Machine-learning estimates, not calculations

ZnO (P63mc), F migration by the interstitial mechanism, wurtzite, charge +1 by surrogate r2SCAN -> migration enthalpy 1.37 eV
theta-Al2O3, Mg substituting for Al as a nearest neighbour of one Se atom in place of a host O atom by ML-estimated HSE06 -> pair binding energy at total charge +4 2.86 eV
wurtzite GaN (P63mc), substitutional Hf on the Ga sublattice beside Al on the Ga site by ML-HSE06 -> pair binding energy for a Fermi level at mid-gap 0.02 eV
2H-WSe2 (P63/mmc), first-neighbour pair formed by Sr occupying one W site and Si substituting for W by surrogate HSE06 -> binding energy (positive if they attract) (Si_W(-1) + Sr_W(0) → Si_W–Sr_W(-1)) 1.19 eV
monoclinic ZrO2, interstitial Cu with an interstitial Cu atom as its nearest neighbour by ML-HSE06 (remark: shallow levels aren't counted) -> transition level above valence band (0/-2) 4.87 eV
baddeleyite-type HfO2, nearest-neighbour pair of one Be atom in an interstitial position and S occupying one O site by estimated HSE06 -> binding energy of the neutral pair 0.45 eV
rhombohedral LaAlO3, Mg on the Al sublattice and the Ti-on-La substitution on neighbouring sites by ML-predicted HSE06 (remark: shallow levels aren't counted) -> E(-1/-2) − E_VBM 4.75 eV
sphalerite ZnSe, Ca on the Zn sublattice immediately neighbouring a single Si atom replacing Zn by ML-HSE06 -> binding energy of the pair in charge state 0 0.26 eV
rutile TiO2, interstitial As carrying total charge -1 by surrogate HSE06 -> hopping barrier for long-range diffusion 0.97 eV
wurtzite AlN, Y on Al's site next to interstitial Ni by ML-HSE06 -> energy lowering upon pairing, Y_Al(0) + Ni_i(+1) → Y_Al–Ni_i(+1) 0.27 eV
diamond cubic Si, Pd on Si's site next to interstitial Si by surrogate HSE06 (remark: shallow levels aren't counted) -> 0/-1 ionization level above the VBM 0.96 eV
3C-SiC, Be at a Si site paired with Cl at a C site by estimated HSE06 -> binding energy of the neutral pair 5.92 eV
YOF, Br(i) in charge state +1, rhombohedral by ML-predicted r2SCAN -> energy barrier for diffusion (excluding formation) 1.1 eV
α-quartz SiO2 (P3221), complex of a Cr interstitial and a Li interstitial by surrogate HSE06 (remark: shallow levels aren't counted) -> +3/+2 thermodynamic level (from VBM) 1.68 eV
hafnon, HfSiO4, B atom occupying a Hf site paired with a Be interstitial by ML-HSE06 (remark: shallow levels aren't counted) -> position of the -1/-2 level above the VBM 6.38 eV
Hf0.5Zr0.5O2 in hafnia's polar orthorhombic form, with Hf and Zr in alternate (001) planes, Ca on Hf's site next to interstitial O by ML-estimated HSE06 (remark: shallow levels aren't counted) -> transition level above valence band (0/-2) 1.59 eV
bixbyite In2O3, first-neighbour pair formed by interstitial In and substitutional Si on the O site by estimated HSE06 (remark: shallow levels aren't counted) -> transition level for +7/+5 relative to the VBM 1.09 eV
zinc-blende SiGe (F-43m), F on Si's site next to vanadium (V, which isn't a vacancy) on Si's site, an ordered alloy by surrogate HSE06 -> binding energy of the complex (energy released on pairing) for F_Si• + vanadium_Si′ -> (F_Si-vanadium_Si)× 0.81 eV
quartz-type GeO2, boron on the germanium site paired with a phosphorus atom occupying an oxygen site by estimated HSE06 -> fixed-charge binding energy for B_Ge(-1) + P_O(0) → B_Ge–P_O(-1) 1.02 eV
h-BN (P63/mmc), Sc on B's site next to Si on B's site by surrogate HSE06 -> fixed-charge binding energy for Sc_B(0) + Si_B(0) → Sc_B–Si_B(0) 0.6 eV
Si2N2O (Cmc21), Mn migration by the interstitial mechanism, orthorhombic, charge +2 by estimated r2SCAN -> migration barrier 0.4 eV
hexagonal La2O3 (P-3m1), Be substituting for La paired with interstitial C at nearest-neighbour distance by surrogate HSE06 (remark: shallow levels aren't counted) -> +4/+3 charge-state transition energy above the VBM 0.29 eV
Si3N4, interstitial Zn atom with charge +1, β-phase by ML-predicted r2SCAN -> kinetic barrier to long-range diffusion 0.13 eV
zinc-blende GaAs, Sc on the Ga sublattice and substitutional Be on the Ga site side by side by surrogate HSE06 -> binding energy, neutral complex from neutral partners 0.03 eV